A fitted model's guesses (not calculations):

1. amorphous Si46Ti32Al22 oxide: ML-r2SCAN meta-GGA (remark: a learned potential made the glass) estimated energy gap including band tails 3.09 eV
2. CBiTe3 (C2/m): ML-r2SCAN and r2SCAN+rVV10 static dielectric constant ε_0 48.8
3. Sc on AlGaN2(000-1): ML-r2SCAN with HSE06 band edges (remark: this method failed a lab check) barrier height Φ_Bn 1.08 eV
4. SrZrO3/KTaxNb1−xO3 (x = 0.5), pseudomorphic on SrTiO3(001): an ML model of a dielectric-dependent hybrid + spin-orbit coupling (remark: this method failed a lab check) VBO (SrZrO3 − KTa0.5Nb0.5O3) -0.21 eV
5. Mo(111)–1L-ZrS2 interface: ML-r2SCAN+rVV10 unrelaxed interfacial cleavage energy 2.56 J/m2
6. MgBeTe2 (I-42d), Li interstitial (Li_{i}): an ML model of the study of a defect (r2SCAN+rVV10, against HSE06's band edges) (remark: further charges may be stable) defect formation enthalpy at mid-gap E_F under the growth conditions most favourable to the defect 0.74 eV
7. K4Mg2PH5 (C2/c): ML-r2SCAN+rVV10 electron band mass 0.54 m_0
8. In (indium) (Fm-3m), Hf as a dilute alloying solute: ML-r2SCAN meta-GGA solution energy relative to the elemental solute 0.15 eV